Estimates, from a fitted model

Columns: ML-estimated energy gap [eV]; ML-estimated enthalpy of formation [eV/atom]; ML-estimated thermal conductivity [W/(m K)]
WS0.98Se1.02 (No. 194) is 1.77 -0.77 41.1
Ge0.92Si0.08O2 is 5.08 -2.04 9.2
CeSeCl (No. 129) is 2.01 -2.44 1.43
La3GaCo0.05Ni0.95S7 is 1.83 -1.83 1.31
BaTl2Si2PbO9 is 2.73 -2.17 1.47
Cd0.75Zn0.25Se (No. 216) is 1.83 -0.73 3.67
Sr2Mg(BiO2)6 is 2.88 -1.77 1.12
Al1.02In1.96Ga1.02As0.06P3.94 is 2.19 -0.49 8.5